{"formula": "manganese cadmium telluride (Mn2CdTe3)", "sg": "#9", "case": "Te_Cd", "xc": "ML-HSE06", "remark": "further charges may be stable", "transition level above valence band (+1/0) [eV]": 0.5}
{"formula": "La2GaSbO7", "sg": "Imma", "xc": "ML-HSE06", "predicted band gap [eV]": 3.9}
{"formula": "CaAuIn intermetallic", "sg": "#189", "case": "(10-11) slab", "xc": "ML-r2SCAN", "surface energy [J/m2]": 0.9}
{"formula": "AlPON2", "sg": "#9", "xc": "ML-r2SCAN", "bulk modulus [GPa]": 149}